Surrogate-model predictions

At the ML-r2SCAN+rVV10 level, P42/mnm TiO2(100) on P21/m ZrSe3(001) shows a work of separation of 0.23 J/m².